| crystal | symmetry | functional | VLT (10 nm film) [%] |
|---|---|---|---|
| Nb$_{5}$Mn$_{4}$P$_{4}$ | I4/m | ML-r2SCAN | 20 |